Formula & Symmetry & Case & Functional & Remark & Result \\
\hline
Y$_5$RhIn$_4$ & No. 123 & - & ML-r²SCAN & - & solar absorptance of an opaque sample 43.1 % \\
CrMnIr$_6$ & No. 187 & - & ML-r²SCAN & - & reflectivity at 650 nm 61.7 % \\
Rb3LiCd4Cu4Te8S4 & Cmcm & - & ML-r²SCAN & - & polaron binding energy E$_p$ (holes) 24.9 meV \\
Mg$_3$Ag$_2$Zn$_9$ & No. 71 & - & ML-r²SCAN & - & interband imaginary permittivity ε″ at 1.5 eV 30.9 \\
BaRh$_2$Si$_2$ & No. 70 & - & ML-r²SCAN & - & dip reflectivity R$_{dip}$ 34.8 % \\
Mn$_3$Zn$_2$Co$_9$Pt$_6$ & No. 65 & - & ML-r²SCAN & - & electronic density of states at the Fermi level N(E$_F$) 0.484 per eV per atom \\
cubic RbF(100)/orthorhombic Sr$_2$Ta$_2$O$_7$(010) & - & - & ML-r²SCAN+rVV10 & - & potential step due to the interface dipole -1.73 eV \\
Cs$_2$Ba$_2$GeO$_5$ & No. 136 & at 300 K & ML-r²SCAN & - & lattice thermal conductivity at a crystallite size of 100 nm 0.91 W/mK \\
KYUCu$_3$ClO$_6$(112) slab & No. 62 & - & ML-r²SCAN & - & predicted band gap at the surface 0.68 eV \\
Nb$_2$CSe & No. 194 & - & ML-r²SCAN & - & interband imaginary permittivity ε″ at 1.25 eV 35.4 \\
Sr$_2$CaBN$_3$ & No. 123 & substitutional C on the N site (CN) & ML-r²SCAN with HSE06 band edges & further charges may be stable & (0/−1) level's depth below the conduction band minimum 1.36 eV \\
Ba3Rh4Al7 & C2/m & - & ML-r²SCAN & - & energy of the lowest-lying plasmon 11.9 eV \\
GaSb/In0.25Al0.5625Ga0.1875As0.875Sb0.125 on InP(001) & - & - & ML-HSE06 + SOC & - & predicted E$_g$(GaSb) 0.65 eV \\
HgZnO$_2$ & No. 115 & - & ML-r²SCAN & - & bulk modulus 111 GPa \\
Ta$_2$CoNi$_3$ & No. 65 & - & ML-r²SCAN & probably metallic, and in good metals electrons carry most of the heat & minimum lattice thermal conductivity κ$_{min}$ 1.04 W/mK \\
Mg$_3$Se$_2$S & No. 44 & - & ML-r²SCAN, of the electrons alone, at long wavelengths & - & optical anisotropy Δn 0.004 \\